Machine-learning estimates, not calculations

Compound	Space group	Case	Functional	Association energy (positive if bound) for (Hf_O-Zr_Hf)′ from Hf_O′ + Zr_Hf^{×} [eV]
monoclinic HfO2	P21/c	Hf on O's site next to Zr on Hf's site	surrogate HSE06	0.43